# Approximate values from a learned model for real and hypothetical materials (not simulated directly)

We ran ML-r2SCAN with HSE06 band edges on the nitrogen self-interstitial (N_i) in strontium thiocyanate (C2/c) (remark: further charges may be stable) and found that its acceptor ionization energy (0/-) is 2.38 eV.